tetragonal GaGe₅B₂Sb₃ (space group P422), Sb and Ge on each other's sites, charge: 0 by ML-r²SCAN => antisite pair formation energy (nearby sites) 0.41 eV
monoclinic C₁₃H₁₁ClO₃ (space group P2₁), O and H on each other's sites, charge: 0 by ML-r²SCAN => antisite pair formation energy (nearby sites) 0.50 eV
monoclinic magnesium metavanadate (space group C2/m), Mg and V on each other's sites, charge: 0 by ML-r²SCAN => antisite pair formation energy (nearby sites) 2.66 eV
Fe3B2 (space group P4/mbm), B and Fe on each other's sites, charge: 0 by ML-r²SCAN => antisite pair formation energy (nearby sites) 3.88 eV
orthorhombic V₃PC (space group Cmcm), C and P on each other's sites, charge: 0 by ML-r²SCAN => antisite pair formation energy (nearby sites) 2.59 eV
tetragonal CuZrGe (space group I4/mmm), Zr and Ge on each other's sites, charge: 0 by ML-r²SCAN => antisite pair formation energy (nearby sites) 4.18 eV
hexagonal MoNiN₂ (space group P6̄m2), Mo and Ni on each other's sites, charge: 0 by ML-r2SCAN+rVV10 => antisite pair formation energy (nearby sites) 4.40 eV
cubic U₃Ge₂Ti (space group P4₁32), Ge and U on each other's sites, charge: 0 by ML-r²SCAN => antisite pair formation energy (nearby sites) 2.18 eV
LiSm2FeO6 (space group P21/c), Sm and Li on each other's sites, charge: 0 by ML-r2SCAN+U => antisite pair formation energy (nearby sites) 1.84 eV
monoclinic ZnCu₄Ni₃ (space group C2/m), Zn and Ni on each other's sites, charge: 0 by ML-r2SCAN+rVV10 => antisite pair formation energy (nearby sites) -0.07 eV
tetragonal Zn₂Ni₄La (space group I4/mcm), Ni and Zn on each other's sites, charge: 0 by ML-r²SCAN => antisite pair formation energy (nearby sites) 0.47 eV
tetragonal TcTl₂ClF₅ (space group I4mm), F and Cl on each other's sites, charge: 0 by ML-r²SCAN => antisite pair formation energy (nearby sites) 0.83 eV
monoclinic Ti₄ScNi₅O₁₅ (space group Cm), Sc and Ti on each other's sites, charge: 0 by ML-r²SCAN => antisite pair formation energy (nearby sites) -0.04 eV
rhombohedral IrV₂C (space group R3m), V and Ir on each other's sites, charge: 0 by ML-r²SCAN => antisite pair formation energy (nearby sites) 1.44 eV
triclinic Hg₂SiF₆ (space group P1̄), F and Hg on each other's sites, charge: 0 by ML-r2SCAN+rVV10 => antisite pair formation energy (nearby sites) 2.57 eV
ScRu2 (space group P63/mmc), Ru and Sc on each other's sites, charge: 0 by ML-r²SCAN => antisite pair formation energy (nearby sites) 2.25 eV